Values estimated by a neural network for materials that may not exist (not calculations).

Task: estimate the ML-r²SCAN result for RhPtAl (space group Pnma).
Answer: reflectance (650 nm) 61.8 %

Q: What does ML-r²SCAN give for tetragonal In2La6NiZn (space group No. 107)?
A: The reflectance (650 nm) is 59.2 %.

Q: What does ML-r²SCAN give for rhombohedral PdSiTi2 (space group No. 166)?
A: The reflectance (650 nm) is 52.2 %.

Task: estimate the ML-r²SCAN result for cubic Ag4Y3Zn4 (space group No. 217).
Answer: reflectance (650 nm) 66.4 %

Task: estimate the ML-r²SCAN result for tetragonal Cu2Rh (space group No. 140).
Answer: reflectance (650 nm) 66.8 %

Q: What does ML-r²SCAN give for monoclinic GaPdSc2 (space group No. 11)?
A: The reflectance (650 nm) is 56.4 %.

Task: estimate the ML-r²SCAN result for tetragonal Al5CoSr (space group No. 123).
Answer: reflectance (650 nm) 55.6 %

Task: estimate the ML-r²SCAN result for hexagonal Pt5Sr3 (space group No. 189).
Answer: reflectance (650 nm) 45.1 %